Output of a DFT surrogate for known or invented materials (not first-principles results).

Compound; Symmetry; Case; Theory; Remark; Result
In0.5625Al0.0625Ga0.375As–AlAsSb (50% Sb) heterointerface, (001) orientation, at the in-plane lattice constant of AlAs0.25Sb0.75; -; -; ML-HSE06 + SOC; this method failed a lab check; electron barrier from In0.5625Al0.0625Ga0.375As into AlAs0.5Sb0.5 0.9 eV
orthorhombic La3Mg4Sr; Pmmm, orthorhombic; -; ML-DFT-r2SCAN; -; intrinsic resistivity at 300 K 75 μΩ cm
orthorhombic Ba2CrFeS5; Pnma, orthorhombic; -; ML-r²SCAN+rVV10 and PBEsol+U; -; static εr 14
triclinic C10H6AgNO2; P-1, triclinic; -; ML-r²SCAN+U, with HSE06's ε∞; -; static εr 4.6
monoclinic MnO3Zn; P2_1/c, monoclinic; (100) slab, from the bulk band edges; ML-DFT-HSE06; -; VBM depth below vacuum 7.1 eV
orthorhombic AlGa2Ni5; Cmmm, orthorhombic; -; ML-DFT-r2SCAN; -; plasma energy 4.0 eV
hexagonal AuGaN2V4; P-6m2, hexagonal; -; ML-DFT-r2SCAN; -; modulus of rigidity 102 GPa
hexagonal AuBaPb; P6_3/mmc, hexagonal; -; ML-DFT-HSE06; -; estimated band gap Eg 0.0 eV
amorphous boron aluminum oxide (B0.8Al0.2O1.5); -; -; ML-r²SCAN+rVV10; a learned potential made the glass; Young's modulus 41 GPa
triclinic Hg3K4Se12Tl2Zr3; P-1, triclinic; -; ML-r²SCAN+rVV10; -; E_f -1.1 eV per atom
BiOBr monolayer supported on Sn (101); -; -; ML-r²SCAN+rVV10 with HSE06 band edges; this method failed a lab check; electron injection barrier -0.4 eV
amorphous Al51Sr25Ta24 oxide; -; -; ML-r²SCAN+rVV10; a learned potential made the glass; formation energy E_f -3.2 eV per atom
orthorhombic CdCu2GeS4; Pmn2_1, orthorhombic; (110) slab; ML-DFT-r2SCAN; -; γ_surf 0.3 J/m^2
Nb2Al6Cu3Ni3; P6mm; -; ML-r²SCAN, quasi-harmonic to first order; -; r2SCAN-calculated average linear thermal expansivity at room temperature 10 ×10⁻⁶ K⁻¹
trigonal IrMn8Mo3; P3m1, trigonal; -; ML-DFT-r2SCAN; -; bulk modulus 127 GPa
orthorhombic Nd2Pd9Pt3; Cmcm, orthorhombic; Pd_Pt + Pt_Pd antisite pair, charge: 0; ML-DFT-r2SCAN; -; swap energy ΔE_swap for two nearby atoms 0.1 eV